At the ML-hybrid DFT (HSE06) level, the (111) surface of La2CrO6 (C2/c) (from the bulk band edges) shows an ionization energy of 7.25 eV.

At the ML-DFT (r2SCAN) level, the Co₂Si/AlN (0001̄) interface shows a specific interface energy γi of 2.56 J/m2.

At the ML-DFT (r2SCAN) level, largely disordered LaY on an a-HfO₂ substrate, with 7 O/nm² at the interface (remark: a learned potential made the glass; this method failed a lab check) shows an effective gate work function φm,eff of 3.31 eV.

According to ML-r2SCAN+D3, As₇Ge₉S₅₆Te₂₈ glass (remark: a learned potential made the glass) has a formation energy per atom (ΔEf) of -0.05 eV atom⁻¹.

At the ML-DFT (r2SCAN) level, Sr2Pb2HoCu3O8 (P21/c) shows a ΔHf of -1.95 eV atom⁻¹.

According to ML-r2SCAN+rVV10 with HSE06 band edges, CsCuO (010) on top of ZnCl₂ (010) has a band offset VBM(CsCuO) − VBM(ZnCl₂) of 4.68 eV.

According to ML-DFT (r2SCAN), monoclinic K₅Ta₂Nb₃O₁₀F₁₀ (Cm) has a high-frequency relative permittivity of 3.20.

According to ML-DFT (r2SCAN), the a-SiO₂/a-HfO₂ heterostructure with a ternary oxide interlayer of 75 cation% Ti and 25 cation% Ca (remark: a learned potential made the glass; this method failed a lab check; the HfO2 is largely crystalline) has a shift in threshold voltage of -0.266 V.